Output of a DFT surrogate for known or invented materials (not simulated directly)

ML-r2SCAN gives Sn3AuPd12 (P4/mmm) an average imaginary part of the interband relative permittivity (800–2500 nm) of 52. ML-r²SCAN with HSE06 band edges predicts that a P atom occupying an O lattice site in scandium niobate (P2/c) (in the growth that favours it most) (remark: further charges may be stable) has an E_form at the VBM (q = +2) of -2.1 eV. ML-r2SCAN gives Y3Pt4Al7 (C2/m) an interband part of Im ε(ω) at a photon energy of 3 eV of 10. ML-r2SCAN gives Sc6AgRu3Au2 (R-3m) an interband part of Im ε(ω) at a photon energy of 2 eV of 13.